Surrogate-model predictions for possibly hypothetical materials (not first-principles results).

| formula | space group | system | method | remark | result |
|---|---|---|---|---|---|
| HfZr2Fe2Ir3N | R3m | - | ML-r2SCAN, from the Fermi surface | - | mean plasma frequency 2.18 eV |
| BaLa2O4 | Cmcm | - | ML-HSE06 | - | predicted band gap 4.10 eV |
| Ti with Hf in solid solution (450 K) | - | - | ML-r2SCAN | - | free energy of segregation to grain boundaries -0.15 eV |
| Ca3AgGa2 (001) | P4/mmm | - | ML-r2SCAN | - | surface energy 0.87 J/m2 |
| monolayer MoSSe (Se side down) on TaN(100) | - | - | ML-r2SCAN+rVV10 with HSE06 band edges | this method failed a lab check | electron barrier 0.45 eV |
| face-centered cubic magnesium metal | - | single aluminum impurity atom | ML-r2SCAN | - | heat of solution from its element -0.05 eV |
| Hf0.65Pb0.23Si0.12O1.77 glass | - | - | ML-r2SCAN+rVV10 | a learned potential made the glass | density 8.33 g/cm³ |
| P-3m1 MgBr2(0001)/R-3m NaLuS2(0001) interface | - | - | ML-r2SCAN+rVV10 with HSE06 band edges | - | valence offset (film less substrate) -4.34 eV |
| Pb(111)–RuSi(110) (caesium chloride type) interface | - | - | ML-r2SCAN+rVV10 | this method failed a lab check | work of separation 1.47 J/m² |
| I4/mmm In(101)/I4_1/amd TaBO4(110) contact | - | - | ML-r2SCAN+rVV10 with HSE06 band edges | this method failed a lab check | electron barrier 0.65 eV |
| Fm-3m PtSn2(110)/C2/m SrBi2O4(100) contact | - | - | ML-r2SCAN+rVV10 with HSE06 band edges | this method failed a lab check | electron barrier 1.42 eV |
| Ba3MoN3 (10-11) | R-3 | - | ML-r2SCAN | - | adsorption energy of H2O by r2SCAN -0.99 eV |
| CrCu3Pt4 | I4/mmm | - | ML-r2SCAN | - | bulk modulus 209 GPa |
| Zn4Au | Immm | - | ML-r2SCAN+rVV10 | - | shear modulus 25.5 GPa |
| Tc on amorphous HfO2 | - | - | ML-r2SCAN | a learned potential made the glass; this method failed a lab check | effective work function 4.08 eV |
| cotunnite strontium fluoride | - | native F interstitial | ML-HSE06 | further charges may be stable | transition level above valence band (0/-1) 2.31 eV |
| Lu3Pt2Ga9 (011) | Immm | - | ML-r2SCAN | - | work function 4.14 eV |
| LISe | I4_1/amd | temperature: 300 | ML-r2SCAN+rVV10 | - | mean lattice thermal conductivity with one isotope of each element at 300 K by the Boltzmann equation in r2SCAN 1.69 W/(m K) |
| NiRuS4 | P21/c | Ru and S on each other's sites, charge: 0 | ML-r2SCAN+rVV10 | - | energy to exchange two nearby atoms 5.13 eV |
| Zn0.29Ge0.3Ga0.23W0.18O1.78 glass | - | - | ML-r2SCAN with HSE06's shift | a learned potential made the glass; this method failed a lab check | predicted Tauc gap 4.19 eV |
| Ge0.56Te0.24As0.2 glass | - | - | ML-r2SCAN+rVV10 | a learned potential made the glass | formation energy 0.12 eV/atom |
| silicon tantalum oxynitride glass (Ta/(Si+Ta) = 0.31, N/(N+O) = 0.26) | - | - | ML-r2SCAN | a learned potential made the glass | formation energy -2.33 eV/atom |
| Pb(111)–Hf-terminated SrHfO3(010) (orthorhombic perovskite type) interface | - | - | ML-r2SCAN+rVV10 with HSE06 band edges | - | electron barrier 2.46 eV |
| Mo with Pd in solid solution (750 K) | - | - | ML-r2SCAN | - | free energy of segregation to grain boundaries -1.14 eV |
| CoTi2Se5 | Cmcm | - | ML-HSE06 | - | electronic permittivity 14.5 |
| SrY4Al4TiO15 | P-1 | - | ML-HSE06 | - | electronic permittivity 3.86 |
| Hf2Zr4Nb2Ga6Ni | C2/m | - | ML-r2SCAN | - | plasma frequency 2.49 eV |
| P-4m2 InGaP2(100) [zincblende (110)] on top of Pm-3m Sr3BiN(110) | - | - | ML-r2SCAN+rVV10 | this method failed a lab check | work of separation 0.80 J/m² |
| YIn11As9P3 | P2_1 | - | ML-r2SCAN+rVV10 | - | predicted band gap 0.51 eV |
| Lu2Co3Si (10-17) | R-3m | - | ML-r2SCAN | - | work function 3.38 eV |
| hafnium disilicide (10-12) | P6_222 | - | ML-r2SCAN | - | work function 4.14 eV |
| carbon-hydrogen glass (56 at.% C and 44 at.% H, mass density 1.971 g cm⁻³) | - | - | ML-r2SCAN+rVV10 | a learned potential made the glass | Young's modulus 163 GPa |